According to ML-RPBE, a (110)-oriented surface of tetragonal Y2MnCu3Ga4 (P-4m2, #115) has a C adsorption energy (RPBE) of 2.27 eV. At the ML-RPBE level, a (111)-oriented surface of cubic Cu16S7 (I-43m, #217) shows a S adsorption energy (RPBE) of -0.11 eV. According to ML-RPBE, a (41-50)-oriented surface of hexagonal Y5Hf9N10 (P-6, #174) has a S adsorption energy (RPBE) of -3.62 eV. According to an ML model of the study of adsorption in HSE06+D4 (starting from r2SCAN's structures), a (10-11)-oriented surface of hexagonal La5Ge3N (P6_3/mcm, #193) has a HSE06+D4 adsorption energy of oxygen of -2.69 eV. At the ML-RPBE level, a (101)-oriented surface of tetragonal Ti4AgZn (P4/mmm, #123) shows an O adsorption energy (RPBE) of -2.90 eV. At the ML model of the study of adsorption in HSE06 (starting from r2SCAN+rVV10's structures) level, a (10-12)-oriented surface of hexagonal Sc3Zr2N (P6_3/mmc, #194) shows an adsorption energy E_ads of CO calculated with the HSE06 hybrid functional of -3.69 eV. According to ML-RPBE, a (101)-oriented surface of tetragonal VZn (P4/mmm, #123) has an O adsorption energy (RPBE) of -1.87 eV. According to ML-DFT (r2SCAN), the (0001) surface of TaGa2Bi4As2S12 (P3m1) has a r²SCAN adsorption energy of F of -0.09 eV. According to ML-RPBE, a (010)-oriented surface of orthorhombic YMgPb3 (Cmmm, #65) has a Cl adsorption energy (RPBE) of -1.45 eV. According to ML-RPBE, the (111) surface of Au5TlSi (P4/mmm) has an O adsorption energy (RPBE) of 0.23 eV. According to ML-RPBE, a (001)-oriented surface of monoclinic Ra2SnS4 (P2_1/c, #14) has a N adsorption energy (RPBE) of 2.11 eV. At the ML-RPBE level, a (101)-oriented surface of tetragonal Mg2Fe3Ni3Ge (I4mm, #107) shows a C adsorption energy (RPBE) of 1.81 eV. At the ML-RPBE level, a (100)-oriented surface of monoclinic Ca4Pd4Ga3 (C2/c, #15) shows a C adsorption energy (RPBE) of 3.09 eV. At the ML-RPBE level, a (10-2)-oriented surface of monoclinic W4GeTe3 (Pm, #6) shows a H adsorption energy (RPBE) of 0.01 eV. At the ML model of the study of adsorption in HSE06 (starting from r2SCAN's structures) level, the (201) surface of LaGa6 (P4/nbm) shows an energy of oxygen adsorption with the Heyd–Scuseria–Ernzerhof (HSE06) functional of -0.61 eV. At the ML-DFT (r2SCAN) level, a (001)-oriented surface of monoclinic Au6Ga2Sn (C2/m, #12) shows a r²SCAN adsorption energy of H of 0.24 eV. At the ML-RPBE level, the (10-10) surface of Sc5MgAl3 (P63/mcm) shows a N adsorption energy (RPBE) of -2.75 eV. According to ML-RPBE, a (201)-oriented surface of orthorhombic TbIrGaAl (Pnma, #62) has a H adsorption energy (RPBE) of -0.48 eV. According to ML-RPBE, a (001)-oriented surface of tetragonal LuSn4B4 (P4_2/n, #86) has a C adsorption energy (RPBE) of 3.42 eV. According to an ML model of the study of adsorption in HSE06+D4 (starting from r2SCAN+rVV10's structures), a (11-20)-oriented surface of hexagonal HAsTe (P6_3/m, #176) has a HSE06+D4 adsorption energy of hydrogen of 0.59 eV. According to ML-DFT (r2SCAN), a (01-12)-oriented surface of trigonal SrMg12Ti5ZnRu5 (P-3c1, #165) has a r²SCAN adsorption energy of H of -0.84 eV. According to an ML model of the study of adsorption in HSE06+D4 (starting from r2SCAN's structures), a (131)-oriented surface of orthorhombic Mo5C6 (Cmmm, #65) has a HSE06+D4 adsorption energy of hydrogen of -0.70 eV. At the ML-RPBE level, the (102) surface of Cu2HgSnTe4 (I-42m) shows a N adsorption energy (RPBE) of 2.00 eV. According to ML-DFT (r2SCAN), a (100)-oriented surface of cubic PdGa (P2_13, #198) has a r²SCAN adsorption energy of S of -0.74 eV.